Machine-learning estimates, not calculations

formula & theory & remark & W_sep [J m-2] \\
\hline
P63/mmc NiSb (10-11)/Pnma YCuS2 (100) junction & ML-r2SCAN+rVV10 & this method failed a lab check: work of separation & 1.21 \\
Immm K2PtS2(011) on C2/m AlNbO4(001) & ML-r2SCAN+rVV10 & - & 0.78 \\
TiO2 (101) (anatase type) with a K (110) overlayer & ML-r2SCAN+rVV10 & this method failed a lab check: a work of adhesion's change between two substrates & 1.05 \\
P63/mcm Zr5Si3 (0001)/Pm-3m FeCo (110) junction & ML-r2SCAN+rVV10 & - & 3.81 \\
Ima2 Ca2Al2O5 (010)/P63mc AlN (11-20) junction & ML-r2SCAN+rVV10 & - & 2.64 \\
Fd-3m YNi2(111) on Fm-3m ZrO2(111) & ML-r2SCAN+rVV10 & this method failed a lab check: work of separation & 1.99 \\
P63/mmc VP (10-10)/Fm-3m Au (100) junction & ML-r2SCAN+rVV10 & - & 2.2 \\
Fm-3m PmPo(100) on P213 CoSi(110) & ML-r2SCAN+rVV10 & - & 1.69 \\
I4/mcm W5Si3 (100)/R-3m LiPb (10-11) junction & ML-r2SCAN+rVV10 & - & 2.02 \\
Fd-3m TiW (110) [bcc (110)]/Fm-3m Cu (111) junction & ML-r2SCAN+rVV10 & - & 4.01 \\
Ibam Ba2ZnAs2(010) on Fm-3m SrCl2(110) & ML-r2SCAN+rVV10 & - & 0.5 \\
Fm-3m RbI (110)/Pm-3m Sr3BiN (110) junction & ML-r2SCAN+rVV10 & - & 0.57 \\